A fitted model's guesses for real and hypothetical materials (not simulated directly).

According to ML-r2SCAN meta-GGA, the (20-3) surface of Sc3CO2 (C2/m) has a WF of 2.13 eV.

According to ML-r2SCAN meta-GGA, a (111)-oriented GeGa3 surface (Pm-3m) has a WF of 4.23 eV.

At the ML-r²SCAN+rVV10 level, a (210)-oriented Rb2HgSbI6 surface (Fm-3m) shows a WF of 4.67 eV.

At the ML-r2SCAN meta-GGA level, a (100)-oriented Hf3Tm2Fe2 surface (C2/c) shows a WF of 3.05 eV.

At the ML-r2SCAN meta-GGA level, a (100)-oriented SrPd2Al surface (Pnma) shows a WF of 2.49 eV.

At the ML-r2SCAN meta-GGA level, a (210)-oriented Ti6PtGa surface (Pm-3) shows a WF of 3.92 eV.

According to ML-r²SCAN+rVV10, a (103)-oriented CaNi2Ge2 surface (I4/mmm) has a WF of 4.00 eV.

At the ML-r2SCAN meta-GGA level, a (110)-oriented MnGa surface (Pm-3m) shows a WF of 4.50 eV.